Co2NiCuZn6 [Fm-3m]
functional: ML-r²SCAN
density of states at the Fermi energy: 0.358 per eV per atom